## PtAs2(110) (Pa-3)/NaNO3(10-14) (R-3c) stack
ML-r2SCAN+rVV10 results
remark: this method failed a lab check
work of separation (WoS): 0.3 J m⁻²